These calculated values have been blurred a little, so none is exact

alpha-Al2O3 (R-3c), one Hf atom in place of a host Al atom adjacent to C on the O sublattice by approximate HSE06 (remark: C_O–Hf_Al(+7) may not be converged; the host may rearrange around C_O–Hf_Al(+7); C_O(+6) may not be converged) → fixed-charge binding energy (q = +7) -1.8 eV
rhombohedral LiTaO3, F atom at an interstitial site with charge -1 by approximate r2SCAN → migration enthalpy (in all three dimensions) 0.91 eV
4H-SiC (P63mc), nearest-neighbour configuration of the F_C substitutional defect and Ti at a site normally held by Si by approximate HSE06 → 0/-1 transition level relative to the CBM (downward) 0.62 eV
HfO2, Ti_Hf–V_Hf complex carrying total charge -4, polar orthorhombic by approximate r2SCAN → energy barrier for diffusion (excluding formation) (along [0 0 1]) 2.36 eV
ZB GaAs, Se atom occupying an As site paired with a vacant As site by approximate HSE06 (remark: the host may rearrange around Se_As–v_As(0); Se_As–v_As(-2) can rearrange into a lower defect; Se_As–v_As can rearrange into a lower defect) → depth of the 0/-2 level below the CBM 0.27 eV
bixbyite In2O3, nearest-neighbor pair of an oxygen interstitial and a titanium atom occupying an indium site by approximate HSE06 → +1/-1 transition level relative to the CBM (downward) 0.36 eV
quartz (SiO2) (P3221), S substituting for O beside Ga substituting for Si by approximate HSE06 → binding energy for Ga_Si(-1) + S_O(0) → Ga_Si–S_O(-1) 0.47 eV
wurtzite GaN (P63mc), Li on Ga's site next to interstitial H by approximate HSE06 → energy lowering upon pairing, Li_Ga(0) + H_i(+1) → Li_Ga–H_i(+1) 1.49 eV